formula  space group  theory  interband contribution to ε2 at 5 eV
Ga3 Mg2 Zn1  Cmcm, no. 63  ML-DFT (r2SCAN)  2.6
Ag6 Ga1 Mo19 Pd1 Si5  I4/mmm, no. 139  ML-DFT (r2SCAN)  11
Ag1 Pd8  I4/mmm, no. 139  ML-DFT (r2SCAN)  4.9
As3 Pt1  P21/m, no. 11  ML-r2SCAN+rVV10  10